Sr-terminated SrHfO3 (101)/Sc (0001) interface by ML-r²SCAN+rVV10 with HSE06 band edges => electron barrier 1.12 eV
Li2O (111)/RuAl (110) interface by ML-r²SCAN+rVV10 with HSE06 band edges => electron barrier 4.70 eV
LiYF4 (101)/Ru (0001) interface by ML-r²SCAN+rVV10 with HSE06 band edges => electron barrier 4.27 eV
MgCO3 (10−14)/Pt (111) interface by ML-r²SCAN+rVV10 with HSE06 band edges => electron barrier 3.73 eV
Au(001) on Y2Si2O7(110) (thortveitite structure) by ML-r²SCAN+rVV10 with HSE06 band edges => electron barrier 3.23 eV
TeO2 (101)/CuPd (110) interface by ML-r²SCAN+rVV10 with HSE06 band edges => electron barrier 1.72 eV
Co(0001) on NaTaO3(001) (orthorhombic perovskite structure) by ML-r²SCAN+rVV10 with HSE06 band edges => electron barrier 0.28 eV
Ta(110) on Ca-ended CaSnO3(010) (orthorhombic perovskite structure) by ML-r²SCAN+rVV10 with HSE06 band edges => electron barrier -0.08 eV
Cu2O (111)/Ag (001) interface by ML-r²SCAN+rVV10 with HSE06 band edges => electron barrier 0.94 eV
Al2SiO5 (001)/In (101) interface by ML-r²SCAN+rVV10 with HSE06 band edges => electron barrier 3.14 eV
SrF2 (111)/Cd (0001) interface by ML-r²SCAN+rVV10 with HSE06 band edges => electron barrier 3.25 eV
Ir(001) on Ga2O3(11−20) (corundum structure) by ML-r²SCAN+rVV10 with HSE06 band edges => electron barrier 1.16 eV
La(111) on Hf-ended SrHfO3(010) (orthorhombic perovskite structure) by ML-r²SCAN+rVV10 with HSE06 band edges => electron barrier 1.09 eV
NaF (110)/Pb (111) interface by ML-r²SCAN+rVV10 with HSE06 band edges => electron barrier 3.46 eV
AlN (11−20)/Sb (0001) interface by ML-r²SCAN+rVV10 with HSE06 band edges => electron barrier 3.38 eV
LaInO3 (001)/Au (001) interface by ML-r²SCAN+rVV10 with HSE06 band edges => electron barrier 2.17 eV
Sr2TiO4 (001)/Hf (0001) interface by ML-r²SCAN+rVV10 with HSE06 band edges => electron barrier -0.28 eV
corundum-structured In2O3 (11−20)/Hf (0001) interface by ML-r²SCAN+rVV10 with HSE06 band edges => electron barrier -0.63 eV
YF3 (001)/Os (0001) interface by ML-r²SCAN+rVV10 with HSE06 band edges => electron barrier 4.53 eV
KTaO3 (110)/Al (111) interface by ML-r²SCAN+rVV10 with HSE06 band edges => electron barrier -0.56 eV
HfGeO4 (112)/CuZn (110) interface by ML-r²SCAN+rVV10 with HSE06 band edges => electron barrier 2.77 eV
LaOBr (001)/Ag (111) interface by ML-r²SCAN+rVV10 with HSE06 band edges => electron barrier 1.36 eV
LiYF4 (101)/CuAu (101) interface by ML-r²SCAN+rVV10 with HSE06 band edges => electron barrier 4.54 eV
Y2Si2O7 (111)/In (101) interface by ML-r²SCAN+rVV10 with HSE06 band edges => electron barrier 2.27 eV